Estimates for ideal, clean interfaces

[ML-estimated r2SCAN+rVV10] ZrB2 (11-20)/Ag3Sn (100) junction: work of separation = 2.26 J/m²